{"compound": "Na(110) on Ta-ended TaB2(0001) (aluminium diboride structure)", "method": "ML-r²SCAN+rVV10", "remark": "this method failed a lab check", "work of separation W_sep [J/m2]": 1.52}